Output of a DFT surrogate for materials that may not exist:

[ML-DFT-r2SCAN] tetragonal FeRu2RhAl2 [No. 99]: abs. cross section per particle volume (small sphere in water, 400–700 nm) = 11.3 μm²/μm³
[ML-r2SCAN+U] monoclinic Y2CdMnO6 [No. 14], evaluated at temperature T = 300 K: lattice thermal conductivity including grain-boundary scattering (100 nm grains) = 2.52 W/(m K)
[ML-DFT-r2SCAN] tetragonal Li2AcBS4 [No. 121]: estimated lowest direct bandgap including spin-orbit interaction = 2.32 eV
[ML-r2SCAN+U] monoclinic LiMn16O32 [No. 6]: largest spin magnetic moment in an atom-centered sphere = 2.99 μ_B
[ML-DFT-r2SCAN] monoclinic Ba2AlSn2 [No. 12]: abs. cross section per particle volume (small sphere in water, 700–1350 nm) = 5.09 μm²/μm³
[ML-DFT-r2SCAN] trigonal Hf3TaO2Zn2 [No. 156]: rms electron group velocity at EF = 3.90 ×10⁵ m/s
[ML-r2SCAN+rVV10] tetragonal CaSn2Sb [No. 123]: volume per atom = 26.6 Å3/atom
[ML-r2SCAN+U] monoclinic Mn5Al3Ga4Ge3O23 [No. 14]: crystal density = 5.01 g/cm3
[ML-DFT-r2SCAN] orthorhombic NaNdTi2O6 [No. 26]: F_vib including zero-point energy at 200 K = 53.6 meV per atom
[ML-DFT-r2SCAN] Mn2Pd6Au [C2/m]: lowest Drude plasma frequency = 3.20 eV
[ML-DFT-r2SCAN] Ga2Rh3Ag [Cmmm]: R at the reflectance dip = 49.2 %
[ML-DFT-r2SCAN] orthorhombic La3Ir2Ni2Si4 [No. 71]: mean imaginary part of the interband dielectric function from 800 to 2500 nm = 29.2
[ML-DFT-r2SCAN] CaZrCr2CuPd10 [R-3]: rms electron group velocity at EF = 2.72 ×10⁵ m/s
[ML-DFT-HSE06] NaSr3CaB3N6 [R-3m]: estimated Eg^SOC = 3.37 eV
[ML-DFT-r2SCAN] orthorhombic La2YZnS5 [No. 36]: elastic modulus c11 = 140 GPa
[ML-DFT-r2SCAN] orthorhombic La3Ir2Pd2Sn4 [No. 71]: reflectance at 650 nm = 45.8 %